Properties predicted by machine learning for materials that may not exist (not first-principles results)

[ML-DFT (r2SCAN)] NiFeLa3Ge5 in R3m, No. 160: imaginary part of the dielectric function at 633 nm = 18.6
[ML-DFT (r2SCAN)] Pt5Os2NiZnSr2 in I4/mmm, No. 139: imaginary part of the dielectric function at 633 nm = 24.4
[ML-r²SCAN+U] Y7Fe4PbO20 in P-42m: imaginary part of the dielectric function at 633 nm = 1.2
[ML-DFT (r2SCAN)] Ag4In in Immm, No. 71: imaginary part of the dielectric function at 633 nm = 9.5
[ML-DFT (r2SCAN)] CuY2PGe2 in Pmm2, No. 25: imaginary part of the dielectric function at 633 nm = 18.4
[ML-DFT (r2SCAN)] Nb8CoTm2 in Pm, No. 6: imaginary part of the dielectric function at 633 nm = 25.0
[ML-DFT (r2SCAN)] Al8Ag4Sr in I4/mmm, No. 139: imaginary part of the dielectric function at 633 nm = 34.4
[ML-DFT (r2SCAN)] Ta3Te in Pm-3n, No. 223: imaginary part of the dielectric function at 633 nm = 32.3
[ML-DFT (r2SCAN)] SnPd5Ca6 in Immm, No. 71: imaginary part of the dielectric function at 633 nm = 7.7
[ML-DFT (r2SCAN)] Fe3ZnSc2Hf6Sb4 in P31m, No. 157: imaginary part of the dielectric function at 633 nm = 15.8
[ML-DFT (r2SCAN)] Zn2As in Fm-3m: imaginary part of the dielectric function at 633 nm = 9.4
[ML-DFT (r2SCAN)] SrGe3Mg2 in Cmcm: imaginary part of the dielectric function at 633 nm = 12.6
[ML-DFT (r2SCAN)] RuMn3Sc2 in R-3m, No. 166: imaginary part of the dielectric function at 633 nm = 24.1
[ML-DFT (r2SCAN)] PaNpY4S8 in P-3m1, No. 164: imaginary part of the dielectric function at 633 nm = 3.0
[ML-DFT (r2SCAN)] Sr2PdTe3Al4 in P-4m2, No. 115: imaginary part of the dielectric function at 633 nm = 9.6
[ML-r²SCAN+rVV10] AgLa4Te12 in Cm, No. 8: imaginary part of the dielectric function at 633 nm = 6.1
[ML-DFT (r2SCAN)] Dy2Y4AlRh5 in P-43m: imaginary part of the dielectric function at 633 nm = 14.4
[ML-DFT (r2SCAN)] V5SiSb2 in I4/mcm, No. 140: imaginary part of the dielectric function at 633 nm = 21.4
[ML-DFT (r2SCAN)] MoInS2 in R3m, No. 160: imaginary part of the dielectric function at 633 nm = 7.8
[ML-DFT (r2SCAN)] Rh4MnPt3 in C2/m: imaginary part of the dielectric function at 633 nm = 29.1
[ML-DFT (r2SCAN)] ZnLa4Pt5 in P4/mmm, No. 123: imaginary part of the dielectric function at 633 nm = 17.6
[ML-r²SCAN+rVV10] Bi2Sc6Sb3Se in C2, No. 5: imaginary part of the dielectric function at 633 nm = 13.8
[ML-DFT (r2SCAN)] Mn4OsTa5 in P4/mmm, No. 123: imaginary part of the dielectric function at 633 nm = 32.5
[ML-DFT (r2SCAN)] YMg2Sn2 in P21/m: imaginary part of the dielectric function at 633 nm = 25.7